Provenance: each value below was estimated by a machine-learned model emulating the named method, and none was calculated or measured. Some random noise has been added.

Applied to an arsenic atom occupying an oxygen lattice site complexed with a tungsten interstitial (As_{O}–W_{i}) in α-quartz germanium dioxide (P3121, no. 152), ML-predicted HSE gives the binding energy (positive if they attract) (between neutral defects) as 2.7 eV.
We consider Bi on O's site next to interstitial Pt in tetragonal SrTiO3 (I4/mcm), for which the ML-predicted HSE complex binding energy (energy released on pairing) for neutral defects is 2.4 eV.
The table lists the ML-predicted HSE binding energy (neutral pair from neutral constituents, positive = bound) for the tantalum–copper complex (Ta<sub>Si</sub>–Cu<sub>i</sub>) in zircon (ZrSiO<sub>4</sub>) as about 0.25 eV.
For a complex of a magnesium-on-aluminum substitution and interstitial lithium (Mg_Al–Liᵢ) in aluminum nitride, ML-predicted HSE gives the binding energy (positive if they attract) (between neutral defects) as about 5.1 eV.
Note that the ML-predicted HSE E_bind (neutral defects, energy released on pairing) for the complex formed by indium-site phosphorus and an interstitial vanadium atom in monoclinic InGaZnO4 (P2/m, monoclinic, chemically ordered alloy) is 2.63 eV.
Result for the Cr–vacancy complex (Cr_Be–Va_O) in bromellite (BeO), ML-predicted HSE level, binding energy E_b (> 0 is attractive) for neutral pair from neutral constituents: 0.9 eV.
